CaTiO₃(010)/TiO₂(101) (P4₂/mnm), lattice match 3 by ML-r²SCAN+rVV10 with HSE06 band edges -> valence band step from TiO₂ to CaTiO₃ -0.6 eV
hexagonal GaN(112̄0)/SiC₂N₄(100) by ML-r²SCAN+rVV10 with HSE06 band edges -> valence band step from SiC₂N₄ to GaN 0.4 eV
P4/nmm LaOCl(001) on I-42d CdSiAs2(101) by ML-r²SCAN+rVV10 with HSE06 band edges -> valence band step from CdSiAs₂ to LaOCl -3.1 eV
ZnGa₂O₄(100)/InP(110) by ML-r²SCAN+rVV10 with HSE06 band edges -> valence band step from InP to ZnGa₂O₄ -2.8 eV
CsICl₂(101̄1)/AlInP₂(112) [zincblende (110)] by ML-r²SCAN+rVV10 with HSE06 band edges -> valence band step from AlInP₂ to CsICl₂ -0.9 eV
SrZnF₄(001)/AlGaN₂(100) [wurtzite (11-20)] by ML-r²SCAN+rVV10 with HSE06 band edges -> valence band step from AlGaN₂ to SrZnF₄ -3.4 eV
P21 Te2O5(10-1) on Fm-3m GeTe(100), fit 2 by ML-r²SCAN+rVV10 with HSE06 band edges -> valence band step from GeTe to Te₂O₅ -3.1 eV
Al₄CO₄(110)/Ge(110), lattice match 3 by ML-r²SCAN+rVV10 with HSE06 band edges -> valence band step from Ge to Al₄CO₄ -2.8 eV
GaSb(111)B/Bi₂Se₃(0001) by ML-r²SCAN+rVV10 with HSE06 band edges -> valence band step from Bi₂Se₃ to GaSb 1.3 eV
P-4m2 AlGaAs2(001) [zincblende (100)] on F-43m CdTe(110) by ML-r²SCAN+rVV10 with HSE06 band edges -> valence band step from CdTe to AlGaAs₂ 0.3 eV
AlSb(111)B/Ba₂TiO₄(001) by ML-r²SCAN+rVV10 with HSE06 band edges -> valence band step from Ba₂TiO₄ to AlSb 3.0 eV
KHgF₃(110)/Y₃Al₅O₁₂(100) by ML-r²SCAN+rVV10 with HSE06 band edges -> valence band step from Y₃Al₅O₁₂ to KHgF₃ 0.3 eV
Ag₂O₃(010)/BeSe(111)B, lattice match 3 by ML-r²SCAN+rVV10 with HSE06 band edges -> valence band step from BeSe to Ag₂O₃ -0.7 eV
YOF(0001)/GaSe(0001) (P6₃/mmc) by ML-r²SCAN+rVV10 with HSE06 band edges -> valence band step from GaSe to YOF -1.9 eV
BAs(111)A/YN(100) by ML-r²SCAN+rVV10 with HSE06 band edges -> valence band step from YN to BAs 0.9 eV
hexagonal CdSe(101̄0)/AgCd₂GaS₄(010) by ML-r²SCAN+rVV10 with HSE06 band edges -> valence band step from AgCd₂GaS₄ to CdSe 0.3 eV
InGaP₂(100) [zincblende (110)]/SrTiO₃(110), lattice match 3 by ML-r²SCAN+rVV10 with HSE06 band edges -> valence band step from SrTiO₃ to InGaP₂ 2.9 eV
P-3m1 HfSe2(0001) on I-42d MgGeP2(110) by ML-r²SCAN+rVV10 with HSE06 band edges -> valence band step from MgGeP₂ to HfSe₂ -0.1 eV
F-43m ZnTe(110) on P2/c LuTaO4(010) by ML-r²SCAN+rVV10 with HSE06 band edges -> valence band step from LuTaO₄ to ZnTe 3.6 eV
OsP₂(101)/BaSnO₃(100) by ML-r²SCAN+rVV10 with HSE06 band edges -> valence band step from BaSnO₃ to OsP₂ 2.4 eV
tetragonal BaTiO₃(100)/orthorhombic BaTiO₃(100) by ML-r²SCAN+rVV10 with HSE06 band edges -> valence band step from the substrate to the film 0.2 eV
Fm-3m LiBr(110) on R3m GeTe(11-20) by ML-r²SCAN+rVV10 with HSE06 band edges -> valence band step from GeTe to LiBr -2.6 eV
rhombohedral GeTe(112̄0)/cubic C(111), lattice match 3 by ML-r²SCAN+rVV10 with HSE06 band edges -> valence band step from C to GeTe 1.2 eV
BaZnO₂(101̄0)/MgSiN₂(010) by ML-r²SCAN+rVV10 with HSE06 band edges -> valence band step from MgSiN₂ to BaZnO₂ -0.4 eV